crystal & functional & remark & work of interfacial separation [J m⁻²] \\
\hline
cubic SrZrO₃(100) covered by δ-NbN(100) & ML-r²SCAN+rVV10 & this method failed a lab check & 1.9 \\
GdTaO₄(010) (C2/c) covered by tetragonal CuAl₂(211) & ML-r²SCAN+rVV10 & this method failed a lab check & 0.8 \\
Pbcn Mo2C(101) on I4/mmm Ba4Sb2O(001) & ML-r²SCAN+rVV10 & this method failed a lab check & 1.6 \\
hexagonal NiSb(101̄0) covered by fcc Cu(111) & ML-r²SCAN+rVV10 & this method failed a lab check & 2.0 \\
cubic Ba₂MgWO₆(111) covered by monoclinic ScAl₃N₄(010) [wurtzite (11-20)] & ML-r²SCAN+rVV10 & this method failed a lab check & 1.4 \\
rhombohedral BaSiF₆(101̄0) covered by orthorhombic NiGe(101) & ML-r²SCAN+rVV10 & this method failed a lab check & 0.3 \\
cubic KMgF₃(100) covered by olivine-type BeAl₂O₄(010) & ML-r²SCAN+rVV10 & this method failed a lab check & 1.3 \\
monoclinic MoO₂(010) covered by hexagonal Sm(0001) & ML-r²SCAN+rVV10 & this method failed a lab check & 3.4 \\
cubic GaAs(111)B covered by fcc Cu(111), lattice match 3 & ML-r²SCAN+rVV10 & this method failed a lab check & 1.9 \\
cubic LaTe(100) covered by trigonal BaMg₂Bi₂(0001) & ML-r²SCAN+rVV10 & this method failed a lab check & 0.9 \\
Fm-3m BaF2(111) on P-6m2 InSe(0001) & ML-r²SCAN+rVV10 & this method failed a lab check & 0.2 \\
trigonal PtSe₂(0001) covered by cubic NiMnSb(111) & ML-r²SCAN+rVV10 & this method failed a lab check & 1.5 \\
tetragonal CuGaSe₂(110) covered by tetragonal FePt(001) & ML-r²SCAN+rVV10 & this method failed a lab check & 2.1 \\
orthorhombic K₂PtS₂(001) covered by fcc Pd(111) & ML-r²SCAN+rVV10 & this method failed a lab check & 0.7 \\
tetragonal Mo₂B(001) covered by trigonal SrMg₂Bi₂(0001) & ML-r²SCAN+rVV10 & this method failed a lab check & 2.2 \\
P63/mmc Sr(0001) on Cmce KO(010), fit 2 & ML-r²SCAN+rVV10 & this method failed a lab check & 0.7 \\